Estimates for ideal, clean interfaces

{"compound": "Cmcm ScSi(010) on Pnnm CaBr2(110)", "method": "ML-r2SCAN+rVV10", "remark": "this method failed a lab check: work of separation", "interfacial work of separation [J/m2]": 0.45}
{"compound": "I4/mcm Ta2Ni (110)/P-31m ditantalum nitride (10-10) interface", "method": "ML-r2SCAN+rVV10", "interfacial work of separation [J/m2]": 4.81}
{"compound": "P6_3/mcm Nb5N6 (0001)/R-3 magnesium titanate (0001) interface", "method": "ML-r2SCAN+rVV10", "remark": "this method failed a lab check: work of separation", "interfacial work of separation [J/m2]": 3.33}
{"compound": "P6/mmm ThNi2 (0001)/Fm-3m zirconia (111) interface", "method": "ML-r2SCAN+rVV10", "remark": "this method failed a lab check: work of separation", "interfacial work of separation [J/m2]": 1.56}
{"compound": "P-3m1 discandium carbide (0001)/Pm-3m PrMg (100) interface", "method": "ML-r2SCAN+rVV10", "interfacial work of separation [J/m2]": 1.78}
{"compound": "I-42d silica (001)/P6_3/mmc barium nickelate (11-20) interface", "method": "ML-r2SCAN+rVV10", "interfacial work of separation [J/m2]": 2.67}
{"compound": "I-4 Zr3Te(101) on I-42d ZnGeAs2(101)", "method": "ML-r2SCAN+rVV10", "remark": "this method failed a lab check: work of separation", "interfacial work of separation [J/m2]": 2}
{"compound": "Pm-3m NiAl(110) on P42/mnm TaO2(100)", "method": "ML-r2SCAN+rVV10", "interfacial work of separation [J/m2]": 1.3}
{"compound": "P4_2/mnm chromium dioxide (101)/P6_3/mmc ZrNi3 (0001) interface", "method": "ML-r2SCAN+rVV10", "interfacial work of separation [J/m2]": 3.11}
{"compound": "P6_3/mmc rhenium (10-11)/Pm-3m LaZn (100) interface", "method": "ML-r2SCAN+rVV10", "interfacial work of separation [J/m2]": 3.85}
{"compound": "P6_3/mmc Ta2AlC (0001)/Pm-3m AuZn (111) interface", "method": "ML-r2SCAN+rVV10", "interfacial work of separation [J/m2]": 3.7}
{"compound": "P42/mnm MoO2(101) on R-3m Cs2O(0001)", "method": "ML-r2SCAN+rVV10", "remark": "this method failed a lab check: work of separation", "interfacial work of separation [J/m2]": 0.68}
{"compound": "P4/mmm MnIr (110)/Fm-3m rhodium (111) interface", "method": "ML-r2SCAN+rVV10", "interfacial work of separation [J/m2]": 5.09}
{"compound": "Pnma PdGe(111) on P6/mmm SrPd5(11-21)", "method": "ML-r2SCAN+rVV10", "interfacial work of separation [J/m2]": 3.07}
{"compound": "Fm-3m gold (111)/R-3c gallium oxide (0001) interface", "method": "ML-r2SCAN+rVV10", "remark": "this method failed a lab check: work of separation", "interfacial work of separation [J/m2]": 0.92}
{"compound": "Im-3m cesium (110)/P2_1/c arsenic triselenide (010) interface", "method": "ML-r2SCAN+rVV10", "remark": "this method failed a lab check: work of separation", "interfacial work of separation [J/m2]": 0.89}
{"compound": "P63/mmc Nb2AlC(0001) on Fddd TiSi2(010)", "method": "ML-r2SCAN+rVV10", "interfacial work of separation [J/m2]": 4.26}
{"compound": "Pnma dinickel germanide (100)/P4/mmm NbRu (101) interface", "method": "ML-r2SCAN+rVV10", "interfacial work of separation [J/m2]": 3.69}
{"compound": "P-62m Pd2Si(0001) on R-3m Sb2Te3(0001)", "method": "ML-r2SCAN+rVV10", "remark": "this method failed a lab check: work of separation", "interfacial work of separation [J/m2]": 1.03}
{"compound": "Pnma antimony trisulfide (100)/Pnma lanthanum gallate (100) interface", "method": "ML-r2SCAN+rVV10", "interfacial work of separation [J/m2]": 0.46}
{"compound": "I4/mmm HfH2(112) on P-43m Cu3TaTe4(110)", "method": "ML-r2SCAN+rVV10", "remark": "this method failed a lab check: work of separation", "interfacial work of separation [J/m2]": 1.02}
{"compound": "Fm-3m Co2MnGa (100)/P6_3mc molybdenum mononitride (10-10) interface", "method": "ML-r2SCAN+rVV10", "interfacial work of separation [J/m2]": 4.31}
{"compound": "F-43m NiMnSb (110)/P-3m1 CaMg2Bi2 (0001) interface", "method": "ML-r2SCAN+rVV10", "remark": "this method failed a lab check: work of separation", "interfacial work of separation [J/m2]": 1.14}
{"compound": "Fddd RuGa2 (001)/R-3m RbDyO2 (10-11) interface", "method": "ML-r2SCAN+rVV10", "interfacial work of separation [J/m2]": 0.58}
{"compound": "R-3m PdCoO2 (01-15)/P-42_1m barium trisulfide (001) interface", "method": "ML-r2SCAN+rVV10", "remark": "this method failed a lab check: work of separation", "interfacial work of separation [J/m2]": 1.36}
{"compound": "Pm-3m Sc3InN (100)/I-42d copper indium telluride (001) interface", "method": "ML-r2SCAN+rVV10", "remark": "this method failed a lab check: work of separation", "interfacial work of separation [J/m2]": 2.23}
{"compound": "I41/amd Sn(101) on P4/mbm Nb3B2(110)", "method": "ML-r2SCAN+rVV10", "interfacial work of separation [J/m2]": 3.31}
{"compound": "strontium (111) coating on gallium oxide (11−20) (corundum structure)", "method": "ML-r2SCAN+rVV10", "remark": "this method failed a lab check: a work of adhesion's change between two substrates", "interfacial work of separation [J/m2]": 2.41}
{"compound": "Fm-3m Co2MnSi (110)/Pnma hafnium monosilicide (001) interface", "method": "ML-r2SCAN+rVV10", "interfacial work of separation [J/m2]": 3.13}
{"compound": "copper (001) coating on aluminum nitride (10−10) (wurtzite type)", "method": "ML-r2SCAN+rVV10", "remark": "this method failed its lab check", "interfacial work of separation [J/m2]": 2.24}
{"compound": "C2/m Ni3Sn4(100) on Pnma CaTiO3(010)", "method": "ML-r2SCAN+rVV10", "remark": "this method failed a lab check: work of separation", "interfacial work of separation [J/m2]": 1.34}
{"compound": "Pm-3m LaPb3 (110)/C2/m niobium diarsenide (20-1) interface", "method": "ML-r2SCAN+rVV10", "interfacial work of separation [J/m2]": 1.83}